Machine-learning estimates, not calculations

1. zinc-blende gallium monophosphide (space group F4̄3m), Va_P–C_P: ML-estimated HSE binding energy (positive if they attract) (Fermi level at mid-gap) 0.56 eV
2. 3C-SiC (space group F-43m), Ge on Si's site next to Ti on C's site: estimated HSE binding energy (positive if they attract) (between neutral defects) 0.06 eV
3. theta-aluminum(III) oxide, Ga_Al–Cd_Al: ML-estimated HSE binding energy (positive if they attract) (between neutral defects) 0.02 eV
4. wurtzite AlN (space group P63mc), Si on Al's site next to interstitial Cr: ML-estimated HSE binding energy (positive if they attract) (Si_Al(+1) + Cr_i(+2) → Si_Al–Cr_i(+3)) -1.18 eV
5. monoclinic ZrO2 (space group P21/c), Li on Zr's site next to interstitial Be: ML-estimated HSE binding energy (positive if they attract) (between neutral defects) 7.56 eV
6. zinc-blende GaSb (space group F-43m), N on Sb's site next to interstitial K: ML-predicted HSE binding energy (positive if they attract) (N_Sb(0) + K_i(+1) + 2 e⁻ → N_Sb–K_i(-1)) 0.3 eV
7. monoclinic gallium sesquioxide, W_Ga–Al_Ga: ML-HSE binding energy (positive if they attract) (Al_Ga(0) + W_Ga(+2) → Al_Ga–W_Ga(+2)) -0.05 eV
8. ceria (ceric oxide), Y_Ce–I_O: estimated HSE binding energy (positive if they attract) (I_O(+3) + Y_Ce(-1) → I_O–Y_Ce(+2)) 1.2 eV
9. CuAu-I ordered InGaAs2 (space group P-4m2), N on As's site next to interstitial Ni, an ordered alloy: ML-estimated HSE binding energy (positive if they attract) (N_As(0) + Ni_i(0) → N_As–Ni_i(0)) 0.29 eV
10. m-hafnium(IV) oxide, W_Hf–Nb_Hf: estimated HSE binding energy (positive if they attract) (Nb_Hf(0) + W_Hf(0) → Nb_Hf–W_Hf(0)) 0.05 eV
11. wurtzite gallium mononitride, Liᵢ–Va_N: ML-predicted HSE binding energy (positive if they attract) (Fermi level at the conduction band's bottom) 1.29 eV
12. α-germanium, Sb_Ge–La_Ge: ML-predicted HSE binding energy (positive if they attract) (La_Ge(+1) + Sb_Ge(+1) → La_Ge–Sb_Ge(+2)) 0.2 eV
13. α-quartz SiO2 (space group P3221), F on O's site next to interstitial Na: estimated HSE binding energy (positive if they attract) (Fermi level at the conduction band's bottom) 0.1 eV
14. diamond cubic elemental silicon (space group Fd3̄m), Nᵢ–Ga_Si: ML-estimated HSE binding energy (positive if they attract) (Ga_Si(-1) + N_i(+1) → Ga_Si–N_i(0)) 0.93 eV
15. cubic diamond (carbon), Mg_C–Cl_C: ML-estimated HSE binding energy (positive if they attract) (Cl_C(+1) + Mg_C(-2) → Cl_C–Mg_C(-1)) 4.81 eV
16. beta-trisilicon tetranitride (space group P6₃/m), Lu_Si–C_Si: ML-estimated HSE binding energy (positive if they attract) (C_Si(-2) + Lu_Si(-1) → C_Si–Lu_Si(-3)) 0.26 eV